# Machine-learning estimates

According to ML-r2SCAN+rVV10 with HSE06 band edges, a film of hcp Lu(10$\bar{1}$0) on orthorhombic AlO$_2$H(100) (remark: this method failed a lab check) has an electron barrier of 2.2 eV.